Estimates, from a fitted model

# ML-estimated formation enthalpy [eV atom⁻¹]
CsBaGa$_2$PO$_7$, -2.64
Rb$_3$Ni$_2$I$_7$, -0.95
Ag$_3$SBr$_{0.29}$I$_{0.71}$, -0.20
Nd$_3$Eu$_4$I$_3$Br$_6$O$_4$, -2.71
Sn2Mo2S, -0.30
RuN, 0.08
InCl$_3$, -1.40
AgS$_2$, -0.09